HoY$_7$O$_{12}$ [I2$_1$2$_1$2$_1$]
functional: ML-r²SCAN and HSE06
maximum harvesting FOM (e$_{31}$,f)²/(ε_0ε_r): 0.00 GPa

LiSc$_5$S$_8$ [F$\bar{4}$3m]
functional: ML-r²SCAN
maximum harvesting FOM (e$_{31}$,f)²/(ε_0ε_r): 0.00 GPa

Ba$_2$SnSb$_2$ [Cmc2$_1$]
functional: ML-r²SCAN+rVV10 and r²SCAN
maximum harvesting FOM (e$_{31}$,f)²/(ε_0ε_r): 0.85 GPa

SrCs2As2O7 [R32]
functional: ML-r²SCAN
maximum harvesting FOM (e$_{31}$,f)²/(ε_0ε_r): 0.20 GPa

SrCuZnF$_6$ [C2]
functional: ML-r²SCAN+U and HSE06
maximum harvesting FOM (e$_{31}$,f)²/(ε_0ε_r): 1.31 GPa

ScGaO$_3$ [P6$_3$cm]
functional: ML-r²SCAN
maximum harvesting FOM (e$_{31}$,f)²/(ε_0ε_r): 0.53 GPa

CrGeMoO$_6$ [P4$_2$nm]
functional: ML-r²SCAN+U and HSE06
maximum harvesting FOM (e$_{31}$,f)²/(ε_0ε_r): 1.09 GPa

Cs$_3$RbCu$_2$As$_2$ [Pm]
functional: ML-r²SCAN+rVV10 and r²SCAN
maximum harvesting FOM (e$_{31}$,f)²/(ε_0ε_r): 0.42 GPa

KSnN [P6$_3$mc]
functional: ML-r²SCAN+rVV10 and r²SCAN
maximum harvesting FOM (e$_{31}$,f)²/(ε_0ε_r): 1.05 GPa

CaZnCoF$_6$ [C2]
functional: ML-r²SCAN+U and HSE06
maximum harvesting FOM (e$_{31}$,f)²/(ε_0ε_r): 0.18 GPa

AgInTeS [Cc]
functional: ML-r²SCAN+rVV10 and r²SCAN
maximum harvesting FOM (e$_{31}$,f)²/(ε_0ε_r): 0.98 GPa

BeSiSb$_2$ [I$\bar{4}$2d]
functional: ML-r²SCAN
maximum harvesting FOM (e$_{31}$,f)²/(ε_0ε_r): 0.10 GPa

Zn$_2$SiTe$_4$ [I$\bar{4}$]
functional: ML-r²SCAN+rVV10 and r²SCAN
maximum harvesting FOM (e$_{31}$,f)²/(ε_0ε_r): 0.11 GPa

NaZnGeO3(OH) [P212121]
functional: ML-r²SCAN
maximum harvesting FOM (e$_{31}$,f)²/(ε_0ε_r): 0.46 GPa

ZnGa$_2$TeSe$_3$ [P1]
functional: ML-r²SCAN+rVV10 and r²SCAN
maximum harvesting FOM (e$_{31}$,f)²/(ε_0ε_r): 0.07 GPa

CaTeV$_2$O$_8$ [I$\bar{4}$m2]
functional: ML-r²SCAN
maximum harvesting FOM (e$_{31}$,f)²/(ε_0ε_r): 2.86 GPa